Surrogate-model predictions

{"compound": "rhombohedral YI3 (0001) deposited on hexagonal ZnS (10-10)", "method": "ML-estimated r²SCAN+rVV10", "work of separation [J/m²]": 0.21}
{"compound": "bcc Li (111) deposited on delafossite PtCoO2 (0001)", "method": "ML-estimated r²SCAN+rVV10", "work of separation [J/m²]": 5.39}
{"compound": "cubic LuPd (111) deposited on cubic RuAl (110)", "method": "ML-estimated r²SCAN+rVV10", "work of separation [J/m²]": 3.42}
{"compound": "Tl (0001) on a Ca-terminated CaZrO3 (010) substrate", "method": "ML-estimated r²SCAN+rVV10", "remark": "this method failed a lab check: a work of adhesion's change between two substrates", "work of separation [J/m²]": 0.57}
{"compound": "orthorhombic NbB (111) deposited on scheelite-type ZrGeO4 (103)", "method": "ML-estimated r²SCAN+rVV10", "remark": "this method failed a lab check: work of separation", "work of separation [J/m²]": 2.83}
{"compound": "trigonal Sb2Te (0001) deposited on trigonal Li2CeN2 (0001)", "method": "ML-estimated r²SCAN+rVV10", "remark": "this method failed a lab check: work of separation", "work of separation [J/m²]": 0.46}
{"compound": "Ca (001) on a BaO-terminated BaZrO3 (001) substrate", "method": "ML-estimated r²SCAN+rVV10", "remark": "this method failed a lab check: a work of adhesion's change between two substrates", "work of separation [J/m²]": 0.6}
{"compound": "P4/mmm CoPt(100) on Fd-3m LuRh2(110)", "method": "ML-estimated r²SCAN+rVV10", "work of separation [J/m²]": 4.76}
{"compound": "hexagonal Pm (0001) deposited on cubic Li3Sb (110)", "method": "ML-estimated r²SCAN+rVV10", "remark": "this method failed a lab check: work of separation", "work of separation [J/m²]": 1.34}
{"compound": "cubic Tl2PtCl6 (111) deposited on cubic BaTe (100)", "method": "ML-estimated r²SCAN+rVV10", "work of separation [J/m²]": 0.41}
{"compound": "Pm-3m MgPd(110) on P42/mnm IrO2(101)", "method": "ML-estimated r²SCAN+rVV10", "work of separation [J/m²]": 2.81}
{"compound": "tetragonal NbP (101) deposited on fluorite CaF2 (111)", "method": "ML-estimated r²SCAN+rVV10", "remark": "this method failed a lab check: work of separation", "work of separation [J/m²]": 0.64}